{"formula": "V11Zn5Pb3O39", "sg": "P-3m1", "xc": "ML-HSE06", "electronic permittivity": 4.25}
{"formula": "K3BaH5", "sg": "I4/mcm", "xc": "ML-r²SCAN", "electronic permittivity": 2.87}
{"formula": "FeSc3O6", "sg": "C2/c", "xc": "ML-HSE06", "electronic permittivity": 4.34}
{"formula": "H9C8S2O", "sg": "C2/m", "xc": "ML-r²SCAN0", "electronic permittivity": 3.18}
{"formula": "Rb2ZrTe3", "sg": "P2_1/c", "xc": "ML-r²SCAN", "electronic permittivity": 8.01}
{"formula": "Ag3VS4", "sg": "C2/c", "xc": "ML-r²SCAN", "electronic permittivity by r2SCAN": 7.05}
{"formula": "Ba8Cu6I2O15", "sg": "Fm-3m", "xc": "ML-r²SCAN+U and HSE06", "electronic permittivity": 4.79}
{"formula": "Ba2(AsO4)F", "sg": "P4/nmm", "xc": "ML-HSE06", "electronic permittivity": 2.85}
{"formula": "Sr4Se2SO", "sg": "Cmc2_1", "xc": "ML-HSE06", "electronic permittivity": 4.29}
{"formula": "BaCu(TeO3)2", "sg": "C2/c", "xc": "ML-HSE06", "electronic permittivity": 3.44}
{"formula": "Ga2TiO5", "sg": "Cmcm", "xc": "ML-r²SCAN", "electronic permittivity": 4.43}
{"formula": "ordered Cs0.5K0.5Ca3SiAs", "sg": "R3m", "xc": "ML-r²SCAN", "electronic permittivity by r2SCAN": 7.50}
{"formula": "Ac2Al4O9", "sg": "Pbam", "xc": "ML-HSE06", "electronic permittivity": 3.30}
{"formula": "Zr3Sc6Se5S10", "sg": "I4_1/a", "xc": "ML-HSE06", "electronic permittivity": 7.84}
{"formula": "Li3PO4 (lithium phosphate)", "sg": "P-43n", "xc": "ML-r²SCAN", "electronic permittivity": 2.40}
{"formula": "AgCdInS3", "sg": "P1", "xc": "ML-HSE06", "electronic permittivity": 5.52}